Estimated by a model fitted to DFT

Task: estimate the estimated r2SCAN+rVV10 result for Os(0001) on SrMoO4(001) (scheelite structure) (remark: this method failed a lab check: a work of adhesion's change between two substrates).
Answer: work of separation 0.95 J/m^2

Task: estimate the estimated r2SCAN+rVV10 result for Nb₂O₅(110) covered by V(110) (remark: this method failed a lab check: a work of adhesion's change between two substrates).
Answer: work of separation 3.11 J/m^2

Task: estimate the estimated r2SCAN+rVV10 result for F-43m LiZnN(110) on P4/mbm KAlF4(001).
Answer: work of separation 0.5 J/m^2

Task: estimate the estimated r2SCAN+rVV10 result for a LiCl(100) [Fm-3m]/Bi₂GeTe₄(0001) [R-3m] junction.
Answer: work of separation 0.22 J/m^2

Q: What does estimated r2SCAN+rVV10 give for a RbGeI₃(100) [Pm-3m]/Ga₂O₃(01-12) [R-3c] junction?
A: The work of separation is 0.4 J/m^2.

Q: What does estimated r2SCAN+rVV10 give for P-3m1 ZrTe2(0001) on P6/mmm LaCu2(10-11)?
A: The work of separation is 1.19 J/m^2.

Task: estimate the estimated r2SCAN+rVV10 result for P4/mmm FeNi(100) on Pbcn CaB2O4(001) (remark: this method failed a lab check: work of separation).
Answer: work of separation 0.61 J/m^2

Task: estimate the estimated r2SCAN+rVV10 result for a Co₂FeAl(110) [Fm-3m]/ZnSiAs₂(101) [I-42d] junction (remark: this method failed a lab check: work of separation).
Answer: work of separation 1.78 J/m^2

Task: estimate the estimated r2SCAN+rVV10 result for an AgScO₂(0001) [R-3m]/MgF₂(110) [P4₂/mnm] junction.
Answer: work of separation 0.36 J/m^2

Q: What does estimated r2SCAN+rVV10 give for a Ba₃SnO(111) [Pm-3m]/Ni(111) [Fm-3m] junction?
A: The work of separation is 2.52 J/m^2.

Q: What does estimated r2SCAN+rVV10 give for a Hf(0001) [P6₃/mmc]/Pt₂Si(100) [I4/mmm] junction?
A: The work of separation is 4.44 J/m^2.

Task: estimate the estimated r2SCAN+rVV10 result for P-6m2 MoC(11-20) on P-31c Ti6O(10-10).
Answer: work of separation 5.37 J/m^2

Task: estimate the estimated r2SCAN+rVV10 result for a HfO₂(111) [Fm-3m]/Ca₂Si(100) [Pnma] junction.
Answer: work of separation 0.92 J/m^2

Q: What does estimated r2SCAN+rVV10 give for a Zr₂InN(0001) [P6₃/mmc]/SrCO₃(100) [Pnma] junction (remark: this method failed a lab check: work of separation)?
A: The work of separation is 1.33 J/m^2.

Q: What does estimated r2SCAN+rVV10 give for a Mo(110) [Im-3m]/Ti₂AlN(0001) [P6₃/mmc] junction?
A: The work of separation is 5.78 J/m^2.

Q: What does estimated r2SCAN+rVV10 give for a K₂SO₄(001) [Pnma]/SrMg₂Sb₂(10-11) [P-3m1] junction?
A: The work of separation is 0.41 J/m^2.

Task: estimate the estimated r2SCAN+rVV10 result for YTaO₄(−111) covered by Pb(111) (remark: this method failed a lab check: a work of adhesion's change between two substrates).
Answer: work of separation 0.39 J/m^2

Task: estimate the estimated r2SCAN+rVV10 result for a B₁₃C₂(01-12) [R-3m]/Ti₅Si₃(10-10) [P6₃/mcm] junction.
Answer: work of separation 4.68 J/m^2

Q: What does estimated r2SCAN+rVV10 give for a Ta₃Al₂C(110) [P4₁32]/W₅Si₃(100) [I4/mcm] junction?
A: The work of separation is 3.74 J/m^2.

Task: estimate the estimated r2SCAN+rVV10 result for a TaTe₂(20-1) [C2/m]/DyH₂(111) [Fm-3m] junction.
Answer: work of separation 1.32 J/m^2

Q: What does estimated r2SCAN+rVV10 give for R-3m CuGaO2(11-20) on Fm-3m Rb2PbCl6(110)?
A: The work of separation is 0.66 J/m^2.

Q: What does estimated r2SCAN+rVV10 give for a MgGeP₂(001) [I-42d]/Cu₂S(101) [P4₃2₁2] junction?
A: The work of separation is 0.92 J/m^2.

Q: What does estimated r2SCAN+rVV10 give for Ce(001) on TiSi2(111) (C49 structure) (remark: this method has passed no lab check, and failed one on pairs that react)?
A: The work of separation is 3.01 J/m^2.

Task: estimate the estimated r2SCAN+rVV10 result for a K₂Te(111) [Fm-3m]/CdS(11-20) [P6₃mc] junction.
Answer: work of separation 0.44 J/m^2